Surrogate-model predictions

1. monoclinic Co2Al9(011) covered by monoclinic Pt6Si5(001): ML-r2SCAN+rVV10 interface separation energy 3.73 J/m2
2. orthorhombic Mg2SiO4(100) covered by orthorhombic Mo2C(101): ML-r2SCAN+rVV10 (remark: this method failed a lab check: work of separation) interface separation energy 1.62 J/m2
3. cubic Laves phase PrPt2(110) covered by orthorhombic ScGe2(010): ML-r2SCAN+rVV10 interface separation energy 3.17 J/m2
4. P63/mmc Zn(0001) on P63/mmc K3Sb(0001): ML-r2SCAN+rVV10 (remark: this method failed a lab check: work of separation) interface separation energy 0.6 J/m2
5. Pbam Ru5Si3(100) on I4/mmm Pa(101): ML-r2SCAN+rVV10 interface separation energy 5.98 J/m2
6. Fm-3m VN(100) on Pmmn Ag3Sn(100): ML-r2SCAN+rVV10 interface separation energy 1.1 J/m2
7. cubic YH2(111) covered by rhombohedral B13C2(0001): ML-r2SCAN+rVV10 interface separation energy 2.49 J/m2
8. hexagonal NbAu2(10-10) covered by tetragonal CoPt(101): ML-r2SCAN+rVV10 interface separation energy 4.99 J/m2
9. tetragonal InGaP2(112) [zincblende (110)] covered by orthorhombic LaCrO3(001): ML-r2SCAN+rVV10 interface separation energy 1.61 J/m2
10. orthorhombic PdS2(001) covered by orthorhombic Hf3AlN(001): ML-r2SCAN+rVV10 (remark: this method failed a lab check: work of separation) interface separation energy 2.54 J/m2
11. fcc Co(100) covered by orthorhombic PtGe(001): ML-r2SCAN+rVV10 interface separation energy 3.02 J/m2
12. marcasite-type NiSb2(110) covered by γ′-Cu3Al(100): ML-r2SCAN+rVV10 interface separation energy 2.37 J/m2
13. Fd-3m Bi2Ru2O7(111) on P4/mmm CoPt(101): ML-r2SCAN+rVV10 interface separation energy 1.81 J/m2
14. Fm-3m YSb(100) on I-42d ZnSnSb2(110): ML-r2SCAN+rVV10 (remark: this method failed a lab check: work of separation) interface separation energy 0.73 J/m2
15. trigonal Ni2In3(0001) covered by hexagonal Ru7B3(0001): ML-r2SCAN+rVV10 interface separation energy 3.35 J/m2
16. scheelite-type ZrGeO4(001) covered by tetragonal HfO2(001): ML-r2SCAN+rVV10 interface separation energy 2.09 J/m2